Predictions of a model fitted to DFT for known or invented materials (not calculations)

AlRhZr2 [P4/mmm] / ML-r²SCAN / width of hyperbolic range: 0.000 eV
La2(CN2)3 [R-3c] / ML-r²SCAN / electron mass (in the ab plane): 2.59 m_e
Ru5In6 [Immm] / ML-r²SCAN / reflectance (450 nm): 41.7 %
C7H8Al2O2 [P-1] / ML-r2SCAN+rVV10 / estimated gap slope with log volume: 1.67 eV